Estimated by a model fitted to DFT

Compound, Symmetry, Case, Theory, Remark, Result
rutile GeO2, P42/mnm, Ga replacing a Ge atom next to Ti on the Ge site, estimated HSE06, -, binding energy (positive if they attract) (Ga_Ge(-1) + Ti_Ge(0) → Ga_Ge–Ti_Ge(-1)) 0.03 eV
θ-Al2O3, -, Y on Al's site next to interstitial Be, ML-estimated HSE06, -, binding energy for all-neutral constituents 0.43 eV
3C-SiC, -, nearest-neighbour configuration of the K-on-C substitution and the Sn_C substitutional defect, surrogate HSE06, -, E_B (neutral) 1.05 eV
monoclinic ZrO2, P21/c, Ba replacing a Zr atom next to Y in place of one Zr atom, ML-HSE06, -, binding energy for E_F pinned at mid-gap -0.25 eV
AlN, P63mc, "vacancy-mediated Cl_N (V_N partner) with charge +3, wurtzite", estimated r2SCAN, -, rate-limiting migration barrier 4.55 eV
hexagonal BN, -, nearest-neighbour configuration of P occupying one N site and one Si atom in place of a host N atom, estimated HSE06, -, fixed-charge binding energy (q = +2) 0.97 eV
bixbyite In2O3, -, nearest-neighbour configuration of Ge on the In sublattice and substitutional Li on the In site, ML-predicted HSE06, -, binding energy (positive if they attract) (between neutral defects) 2.3 eV
m-HfO2, -, complex of I substituting for O and the vanadium interstitial, ML-predicted HSE, shallow levels aren't counted, acceptor ionization energy (-1/0) 5.13 eV
diamond cubic Si, -, Si monovacancy directly beside an interstitial Fe atom, ML-predicted HSE06, -, equilibrium binding energy at mid-gap 1.96 eV
α-quartz SiO2, -, Ge at a Si site paired with a N_i interstitial, surrogate HSE06, shallow levels aren't counted, 0/-1 level relative to the VBM 3.74 eV
wurtzite ZnO, P63mc, Mg in place of one Zn atom paired with substitutional N on the O sublattice, estimated HSE06, shallow levels aren't counted, location of ε(+3/0) above the valence band edge 0.45 eV
cassiterite (SnO2), -, Na interstitial with one Y atom in place of a host Sn atom as its nearest neighbour, ML-estimated HSE06, -, pair binding energy (Y_Sn(0) + Na_i(+1) → Y_Sn–Na_i(+1)) 0.29 eV
β-Ga2O3, -, nearest-neighbor pair of a H atom at an interstitial site and Se substituting for O, surrogate HSE06, shallow levels aren't counted, transition level above valence band (+3/+1) 1.12 eV
wurtzite GaN, -, one Li atom in an interstitial position directly beside one N atom in an interstitial position, ML-HSE06, shallow levels aren't counted, transition level above valence band (+2/+1) 1.11 eV
rhombohedral LaAlO3, -, Zn substituting for La paired with a V_La vacancy, estimated HSE06, shallow levels aren't counted, transition level above valence band (-3/-4) 1.2 eV
"crystalline InGaZnO4, with Ga and Zn ordered in rows", -, 1NN complex of Mg on the Zn sublattice with a single K atom replacing Ga, surrogate HSE06, shallow levels aren't counted, +1/0 thermodynamic level (from VBM) 0.38 eV